Neural-network predictions for possibly hypothetical materials (not first-principles results)

With ML-DFT-r2SCAN, we obtain for rhombohedral CuFSeGe (R3m, no. 160) (at T = 300 K) a frequency at which the normalised accumulated lattice thermal conductivity reaches 90% of 97 1/cm.
Calculations on monoclinic MnNaGe₂O₆ (C2/c, no. 15) (at T = 300 K) with ML-r²SCAN+U yield a frequency at which the normalised accumulated lattice thermal conductivity reaches 90% of 214 1/cm.
With ML-r²SCAN+rVV10, we obtain for orthorhombic ZrAg₂Cs₂Te₄ (C222, no. 21) (at T = 300 K) a frequency at which the normalised accumulated lattice thermal conductivity reaches 90% of 54.6 1/cm.
With ML-DFT-r2SCAN, we obtain for trigonal Mo₂GaTa₉Na₄O₃₂ (P3, no. 143) (at T = 300 K) a frequency at which the normalised accumulated lattice thermal conductivity reaches 90% of 277 1/cm.
Calculations on monoclinic Nb₄Ag₂O₁₁ (C2/m, no. 12) (at T = 300 K) with ML-DFT-r2SCAN yield a frequency at which the normalised accumulated lattice thermal conductivity reaches 90% of 450 1/cm.
Calculations on orthorhombic In₂Sc₂Y₂Te₆O₃ (Pnma, no. 62) (at T = 300 K) with ML-DFT-r2SCAN yield a frequency at which the normalised accumulated lattice thermal conductivity reaches 90% of 178 1/cm.
Calculations on monoclinic GeRhTe (P2₁/c, no. 14) (at T = 300 K) with ML-DFT-r2SCAN yield a frequency at which the normalised accumulated lattice thermal conductivity reaches 90% of 128 1/cm.
With ML-r²SCAN+U, we obtain for triclinic Mn₃Pa₂Pu₄O₁₈ (P1̄, no. 2) (at T = 300 K) a frequency at which the normalised accumulated lattice thermal conductivity reaches 90% of 174 1/cm.
With ML-r²SCAN+U, we obtain for monoclinic MnNiP₂O₇ (C2, no. 5) (at T = 300 K) a frequency at which the normalised accumulated lattice thermal conductivity reaches 90% of 345 1/cm.
Calculations on cubic InGa₇P₈ (F4̄3m, no. 216) (at T = 300 K) with ML-DFT-r2SCAN yield a frequency at which the normalised accumulated lattice thermal conductivity reaches 90% of 110 1/cm.
With ML-DFT-r2SCAN, we obtain for ZnSnF6 (R-3) (at 300 K) a frequency at which the normalised accumulated lattice thermal conductivity reaches 90% of 155 1/cm.
With ML-DFT-r2SCAN, we obtain for orthorhombic RuGd₃O₇ (Cmc2₁, no. 36) (at T = 300 K) a frequency at which the normalised accumulated lattice thermal conductivity reaches 90% of 249 1/cm.
Calculations on orthorhombic ZrAg₂Rb₂Te₄ (C222, no. 21) (at T = 300 K) with ML-r²SCAN+rVV10 yield a frequency at which the normalised accumulated lattice thermal conductivity reaches 90% of 61.1 1/cm.
Calculations on triclinic Si₂S₅ (P1, no. 1) (at T = 300 K) with ML-r²SCAN+rVV10 yield a frequency at which the normalised accumulated lattice thermal conductivity reaches 90% of 191 1/cm.
Calculations on rhombohedral InV₂LuF₁₂ (R3̄, no. 148) (at T = 300 K) with ML-r²SCAN+U yield a frequency at which the normalised accumulated lattice thermal conductivity reaches 90% of 198 1/cm.
With ML-DFT-r2SCAN, we obtain for monoclinic NbLuO₄ (C2/c, no. 15) (at T = 300 K) a frequency at which the normalised accumulated lattice thermal conductivity reaches 90% of 314 1/cm.
Calculations on monoclinic TiLiRbO₃ (C2/c, no. 15) (at T = 300 K) with ML-DFT-r2SCAN yield a frequency at which the normalised accumulated lattice thermal conductivity reaches 90% of 474 1/cm.
With ML-DFT-r2SCAN, we obtain for tetragonal NbBiO₄ (I4₁/a, no. 88) (at T = 300 K) a frequency at which the normalised accumulated lattice thermal conductivity reaches 90% of 413 1/cm.
With ML-r²SCAN+rVV10, we obtain for Rb3Na3LaScP4 (P3c1) (at 300 K) a frequency at which the normalised accumulated lattice thermal conductivity reaches 90% of 117 1/cm.
Calculations on SrSnGe3O9 (P-6c2) (at 300 K) with ML-DFT-r2SCAN yield a frequency at which the normalised accumulated lattice thermal conductivity reaches 90% of 194 1/cm.
With ML-DFT-r2SCAN, we obtain for monoclinic SeO₃ (Pc, no. 7) (at T = 300 K) a frequency at which the normalised accumulated lattice thermal conductivity reaches 90% of 265 1/cm.
With ML-DFT-r2SCAN, we obtain for tetragonal CdZn₃Se₄ (I4̄2m, no. 121) (at T = 300 K) a frequency at which the normalised accumulated lattice thermal conductivity reaches 90% of 85 1/cm.
With ML-r²SCAN+U, we obtain for Sr2ZnNi2F10 (Cm) (at 300 K) a frequency at which the normalised accumulated lattice thermal conductivity reaches 90% of 169 1/cm.
With ML-r²SCAN+U, we obtain for monoclinic PbLaSi₄ (P2₁/c, no. 14) (at T = 300 K) a frequency at which the normalised accumulated lattice thermal conductivity reaches 90% of 127 1/cm.